# Machine-learning estimates for real and hypothetical materials

formula	symmetry	functional	remark	result
orthorhombic K2NaPuO5	Immm	ML-r²SCAN+SOC	-	spin splitting ΔE_VB 0.00 meV
tetragonal Hf5MnTi2	P-4m2	ML-r2SCAN	-	small-sphere absorption in water over the 400–700 nm range 15.1 μm²/μm³
orthorhombic Ba3Pd2P3	Cmcm	ML-r2SCAN	probably metallic, and in good metals electrons carry most of the heat	glass limit of κ_lat 0.550 W/mK
trigonal SnTeS	P3m1	ML-r²SCAN+rVV10	-	ρλ 254 ×10⁻¹⁶ Ω m²
Cr2IrNi9	P4/mmm	ML-r2SCAN	-	average sound speed v_avg 3.51 km/s
monoclinic K3Sr2UTe6	C2/m	ML-r²SCAN+rVV10	-	cell volume per atom 37.9 Å³/atom
tetragonal SrBeS2	I-42d	ML-r²SCAN and HSE06	-	maximum k_t² 2.45 %
Sn3In5	R-3m	ML-r2SCAN	-	transverse acoustic velocity 1.142 km/s